Estimates, from a fitted model

# ML-estimated formation energy [eV/atom]; ML-estimated melting temperature [K]; ML-estimated mean atomic volume [Å³ per atom]
CdHF | -1.15, 582, 12.7
Cl2 O1 Si1 | -2.04, 358, 25
Li4HoTi2BrO7 | -2.93, 1511, 12.1
Na8 O8 S1 | -1.83, 1041, 13.3
Pr2Sn | -0.73, 1790, 31
Bi2 F3 O3 Yb1 | -2.70, 1455, 13.9
Si1 Ta3 | -0.35, 2625, 16.7
C1 Mg2 | -0.06, 1838, 13.5
As4 K6 O9 | -1.79, 852, 18.7
Co7 Tc2 | 0.00, 1585, 11.7
BaCuS9B6Te2 | -0.65, 1012, 22
TaC0.3984Se0.5976 | -0.78, 2068, 16.3
CoNa2SO5 | -1.83, 1072, 12.2
Cl18 Cs8 Lu1 Nd2 Rb1 | -2.46, 1083, 37
Cl4 Cs3 Hf1 N1 | -2.03, 1000, 32
H2 K1 N1 O3 | -0.89, 494, 13.0